Surrogate-model predictions for known or invented materials

When Cs3In4Ag9F24 (No. 4) is calculated with ML-DD-r2SCANH, the offset of the lowest direct gap above the band gap computed with DD-r²SCANH is 0.00 eV.

We ran ML-DD-r2SCANH on Hf3TeSe2N3O3F15 (No. 2) and found that its offset of the lowest direct gap above the band gap computed with DD-r²SCANH is 0.01 eV.